Task: estimate the ML-r2SCAN+U result for the BiMnO3 (112) surface in P-1, #2 (from the bulk band edges).
Answer: electron affinity χ 4.27 eV

Task: estimate the ML-r2SCAN+U+rVV10 result for the NiRe2O8 (001) surface in C2/m, #12 (from the bulk band edges).
Answer: electron affinity χ 4.98 eV